Surrogate-model predictions

wurtzite AlN in P63mc, nearest-neighbour configuration of substitutional Na on the Al site and the N-on-Al substitution by ML-HSE06 (remark: shallow levels aren't counted) -> transition level above valence band (0/-1) 2.22 eV
C in Fd-3m, Mo atom at an interstitial site [+2], diamond-cubic by ML-predicted r2SCAN -> migration barrier 2.63 eV
zinc-blende InP, extra, interstitial beryllium atom beside a boron atom occupying an indium site by ML-predicted HSE06 -> fixed-charge binding energy (q = +2) 0.45 eV
monoclinic ZrO2, Si atom occupying a Zr site paired with interstitial Be by ML-HSE06 (remark: shallow levels aren't counted) -> transition level above valence band (-1/-2) 5 eV